Predictions of a model fitted to DFT for known or invented materials (not calculations).

Within ML-HSE06 + SOC, the Ga₀.₅In₀.₅P–Al₀.₈₁₂₅In₀.₁₈₇₅As heterointerface on a (001) GaAs substrate (remark: this method failed a lab check) is found to have a VBO (In₀.₅Ga₀.₅P − In₀.₁₈₇₅Al₀.₈₁₂₅As) of -0.1 eV.

Within ML-r2SCAN meta-GGA, amorphous Ge57Mg43 oxynitride with 40% N (remark: a learned potential made the glass) is found to have an E_form of -1.8 eV/atom.

Within ML-r2SCAN meta-GGA, Co/Ni site exchange in CoNiSn in Pnma (charge: 0) is found to have an energy cost of swapping two nearby atoms of 0.1 eV.

C(Al) in ordered AlSb₀.₅As₀.₅ in I-42d (in the growth that favours it most) was studied in ML-r2SCAN+rVV10 with HSE06 band edges (remark: further charges may be stable), where its midgap formation energy equals 3.6 eV.

Gd₂Ti₆Bi₄O₂₁ in P-6 was studied in ML-r2SCAN meta-GGA, where its lattice contribution to the thermal conductivity at 300 K (directional average, single isotope per element, r2SCAN + BTE) equals 1.4 W/m-K.

Within ML-r2SCAN+rVV10, the CuZn(110)–monolayer PdSe₂ interface is found to have an energy per unit area to separate the interface into unrelaxed slabs of 1.9 J m⁻².

A (130) slab of Hf₃BiN in Cmcm was studied in ML-RPBE, where its O adsorption energy (RPBE) equals -2.7 eV.

Within ML-r2SCAN meta-GGA, CaLaGdMnO6 in R-3m is found to have a rigidity modulus of 79 GPa.

Within ML-r2SCAN+rVV10, the Pd₂SbTe₂ homobilayer (remark: this method failed a lab check) is found to have an interfacial work of separation of 0.59 J m⁻².

ZrGeTe₄(010) grown on cubic ZrO₂(111) was studied in ML-r2SCAN+rVV10 (remark: this method failed a lab check), where its separation work equals 0.3 J m⁻².

Within ML-r2SCAN+rVV10 with HSE06 band edges, monolayer WSe2 on Fe(100) (remark: this method failed a lab check) is found to have an n-type Schottky barrier of 0.5 eV.

TaNb₅C₆ in C2/m was studied in ML-r2SCAN meta-GGA, where its predicted bandgap energy equals 0.0 eV.

Within ML-r2SCAN meta-GGA, TiNbB₂ in Amm2 is found to have a rigidity modulus of 200 GPa.

Y₄SmPt in F-43m was studied in ML-r2SCAN meta-GGA, where its bulk elastic modulus equals 53 GPa.

Within an ML model of the study of adsorption in HSE06 (starting from r2SCAN's structures), the (120) surface of La2NbMoN5 in Pnma is found to have a ΔE_H* (HSE06) of -0.9 eV.

Y₅As₄Te in C2/m was studied in ML-HSE06 hybrid DFT, where its predicted bandgap energy equals 0.0 eV.

Va(Al) in Mg₂Al₂O₅ in P2/m was studied in ML-r2SCAN with HSE06 band edges (remark: further charges may be stable), where its (1+/0) donor level above the valence band equals 0.8 eV.

CuMn4SbTe3 in Cm was studied in ML-r2SCAN and r2SCAN+rVV10, where its ε(0) equals 12.

Within ML-r2SCAN with HSE06 band edges, Si(Ga) in Ga₂S₃ in Cc (remark: further charges may be stable) is found to have a (1+/0) donor level above the valence band of 2.3 eV.

Al(111) on Sr-terminated SrZrO₃(101) (orthorhombic perovskite type) was studied in ML-r2SCAN+rVV10 with HSE06 band edges, where its n-type Schottky barrier equals 0.9 eV.

A (100) slab of CaMg₅Ta₂O₂N₆ in P4bm was studied in ML-r2SCAN meta-GGA, where its ionization potential equals 3.8 eV.

Within ML-r2SCAN meta-GGA, K₃Yb₅Tl₂F₂₀ in C2/c is found to have a predicted bandgap energy of 0.6 eV.

Within ML-r2SCAN meta-GGA, AgScCS4 in Imma is found to have a bulk elastic modulus of 58 GPa.

C₅H₁₅NO₇P₂ in P-1 was studied in ML-r2SCAN+rVV10, where its ΔHf equals -0.8 eV/atom.